ML estimates for known or invented materials (not simulated directly).

Ag3Bi3O4F4 [P3m1, No. 156]
functional: ML-r²SCAN
predicted energy gap: 1.69 eV

KAsH2Br8 [P-1]
functional: ML-r2SCAN+rVV10
predicted energy gap: 1.45 eV

Mg0.33Si0.3Sr0.19B0.18O1.39 glass
functional: ML-r²SCAN
remark: a learned potential made the glass
DC dielectric constant: 7.9

Cmcm Y3Ge4(001) on Pnma SrGd2O4(001)
functional: ML-r2SCAN+rVV10 with HSE06 band edges
remark: this method failed a lab check; 4f levels left out
n-SBH: 1.27 eV

KTa0.5Nb0.5O3/BaHf0.75Sn0.25O3 on SrSnO3(001)
functional: an ML model of a dielectric-dependent hybrid+SOC
remark: this method failed a lab check
valence band discontinuity ΔEv (positive if higher in KTa0.5Nb0.5O3): 0.45 eV

YAu2GaAl [P4/nmm]
functional: ML-r²SCAN
formation energy from the elements: -0.73 eV per atom

bilayer InTeSe
functional: ML-r2SCAN+rVV10
remark: this method failed a lab check
work of separation W_sep: 0.319 J m⁻²

Ce3DyO [Pm-3m, No. 221]
functional: ML-r2SCAN+rVV10
remark: 4f levels left out
predicted energy gap: 0.00 eV

NiSc2O4 [Pbcn, No. 60], (010) surface plane
functional: ML-r2SCAN+U
ionization energy: 5.62 eV

Y9Sc3Be4N4 [Pm-3m, No. 221]
functional: ML-r²SCAN
intraband plasma frequency: 1.94 eV

Hf3TaMo4C8 [P2/m, No. 10]
functional: ML-r²SCAN
electron-phonon resistivity at 300 K: 71 uOhm cm

C2/m TiO(001) on P63/mmc WS2(0001)
functional: ML-r2SCAN+rVV10
remark: this method failed a lab check
W_sep: 1.01 J m⁻²

CuMnKTe3 [Cm, No. 8]
functional: ML-r2SCAN+rVV10
predicted energy gap: 0.00 eV

Na2CdO2 [C2/c, No. 15], (100) surface plane, from the bulk band edges
functional: ML-HSE
ionization energy: 4.61 eV

bilayer HfNbS4
functional: ML-r2SCAN+rVV10
remark: this method failed a lab check
work of separation W_sep: 0.325 J m⁻²

NbB8Se [Immm, No. 71]
functional: ML-r²SCAN
bulk modulus K: 170 GPa